Rough figures, taken from calculations and perturbed at random.

Note on a Σ11(113) CSL boundary in Mo decorated with S in interstice 1 and C in interstice 3: E_seg per defect with approximate DFT (r2SCAN) is about -2.6 eV.
The approximate DFT (r2SCAN) value of the migration energy along [0 1 0] for interstitial Ge (Ge(i)) diffusion in ordered crystalline ZnGaInO4 (q = +4) (remark: In r2SCAN a form with the displaced host atom further from the guest, or the host further rearranged, lies up to 0.9 eV below the lowest compact form) is 1.26 eV.
The E(2+/0) - E_VBM obtained with approximate PBE0 for the Ta(Hf)–H(i) pair in monoclinic HfO2 is about 4.0 eV.
Question: For the Al(C)–Sn(C) pair in cubic diamond (C), what is the lowest total energy found for defects 2.52 Å apart minus that of the nearest pair in the -1 charge state in approximate DFT (r2SCAN)? Answer: about -1.98 eV.
The approximate hybrid DFT (HSE06) data give the binding energy of the complex for neutral defects (isolated defects minus complex) for the N(O)–W(Hf) pair in monoclinic ordered Hf0.5Zr0.5O2 (No. 7, ordered alloy structure) (remark: a level of N_O–W_Hf may be missing) as 2.82 eV.
As for the Ge(Si)–O(i) pair in beta-Si3N4, the binding energy of the complex for (Ge(Si)–O(i))[0] from Ge(Si)[0] + O(i)[0] (isolated defects minus complex) with approximate DFT (r2SCAN) comes out at -0.13 eV.
With approximate r2SCAN+rVV10 with HSE06 band edges, the valence band discontinuity ΔEv (positive if higher in PtSeS) for PtSeTe on PtSeS (remark: this method failed a lab check: barrier for holes) is about -1.47 eV.
The lowest total energy found for defects 3.56 Å apart minus that of the nearest pair in the 0 charge state for the Al(C)–P(C) pair in diamond (C), according to approximate DFT (r2SCAN), is -1.5 eV.
The entry for the N(i)–N(i) pair in monoclinic HfO2 (remark: N_i–N_i(+6) may not be converged) records the approximate DFT (r2SCAN) metastable E(6+/5+) - E_VBM as -0.28 eV.
The approximate dielectric-dependent hybrid with spin–orbit coupling result for the conduction band discontinuity ΔEc (positive if higher in PbHfO3) of Ba0.5Pb0.5Hf0.75Sn0.25O3/PbHfO3 on Ba0.5Pb0.5Hf0.75Sn0.25O3(001) (remark: this method failed a lab check: barrier for electrons) is -0.94 eV.
